Crystal; Method; Result
film of RbLaS₂(0001) on SiC(110) [F-43m]; ML-r2SCAN+rVV10 with HSE06 band edges; VBO (RbLaS₂ − SiC) 1.33 eV
F-43m ZnS(110) on Pmn21 Cu3PSe4(010); ML-r2SCAN+rVV10 with HSE06 band edges; VBO (ZnS − Cu₃PSe₄) -1.33 eV
Fm-3m NaBr(100) on Aea2 Si2CN4(100); ML-r2SCAN+rVV10 with HSE06 band edges; VBO (NaBr − Si₂CN₄) -0.28 eV
film of CaMg₂As₂(0001) on triclinic HfZrO₄(101) [baddeleyite (-101)]; ML-r2SCAN+rVV10 with HSE06 band edges; VBO (CaMg₂As₂ − HfZrO₄) 3.59 eV
film of InP(110) on SrP(10-10); ML-r2SCAN+rVV10 with HSE06 band edges; VBO (InP − SrP) -0.63 eV
P4/nmm SrHCl(001) on C2/c Bi2Se3O10(110); ML-r2SCAN+rVV10 with HSE06 band edges; VBO (SrHCl − Bi₂Se₃O₁₀) 1.47 eV
film of cubic PbTiO₃(110) on InSb(110); ML-r2SCAN+rVV10 with HSE06 band edges; VBO (PbTiO₃ − InSb) -2.16 eV
film of CeO₂(110) on t-ZrO₂(100); ML-r2SCAN+rVV10 with HSE06 band edges; VBO (CeO₂ − ZrO₂) -0.05 eV